{"formula": "ordered SrBr₀.₅Cl₁.₅", "sg": "R3̄m, no. 166", "case": "Br vacancy", "xc": "ML-HSE06", "remark": "further charges may be stable", "(+1/0) thermodynamic transition level above the valence band edge [eV]": 4.69}
{"formula": "GdLaO₂F₂", "sg": "P1̄, no. 2", "case": "F vacancy", "xc": "ML-HSE06", "remark": "further charges may be stable", "(+1/0) thermodynamic transition level above the valence band edge [eV]": 4.43}
{"formula": "IrRhHf₂As₂", "sg": "Pm, no. 6", "case": "Ir vacancy", "xc": "ML-HSE06", "remark": "further charges may be stable", "(+1/0) thermodynamic transition level above the valence band edge [eV]": 0.55}
{"formula": "InGeO₃", "sg": "P3̄1m, no. 162", "case": "Fe interstitial defect", "xc": "ML-r²SCAN with HSE06 band edges", "remark": "further charges may be stable", "(+1/0) thermodynamic transition level above the valence band edge [eV]": 2.66}
{"formula": "KIn2VN4", "sg": "P3121", "case": "N on V's site", "xc": "ML-DD-RSH-CAM", "remark": "further charges may be stable", "(+1/0) thermodynamic transition level above the valence band edge [eV]": 1.78}
{"formula": "ZrBa₂O₄", "sg": "I4/mmm, no. 139", "case": "interstitial O", "xc": "ML-r²SCAN with HSE06 band edges", "remark": "further charges may be stable", "(+1/0) thermodynamic transition level above the valence band edge [eV]": 0.68}
{"formula": "SrAl2Te4", "sg": "P4/nbm", "case": "Al on Te's site", "xc": "ML-DD-RSH-CAM", "remark": "further charges may be stable", "(+1/0) thermodynamic transition level above the valence band edge [eV]": 1.55}
{"formula": "BaAg2MgV2O8", "sg": "P-3", "case": "Sr on Ag's site", "xc": "ML-r²SCAN with HSE06 band edges", "remark": "further charges may be stable", "(+1/0) thermodynamic transition level above the valence band edge [eV]": 3.43}
{"formula": "SrCa2S3", "sg": "P-3m1", "case": "S vacancy", "xc": "ML-DD-RSH-CAM", "remark": "further charges may be stable", "(+1/0) thermodynamic transition level above the valence band edge [eV]": 3.31}
{"formula": "C14H16", "sg": "P-1", "case": "H on C's site", "xc": "ML-r²SCAN with HSE06 band edges", "remark": "further charges may be stable", "(+1/0) thermodynamic transition level above the valence band edge [eV]": 1.11}
{"formula": "wurtzite-stannite CdCu₂SiSe₄", "case": "Fe substitutional on Cu", "xc": "ML-DD-RSH-CAM", "remark": "further charges may be stable", "(+1/0) thermodynamic transition level above the valence band edge [eV]": 2.01}
{"formula": "AgCdAlTe3", "sg": "C222", "case": "Te vacancy", "xc": "ML-HSE06", "remark": "further charges may be stable", "(+1/0) thermodynamic transition level above the valence band edge [eV]": 0.40}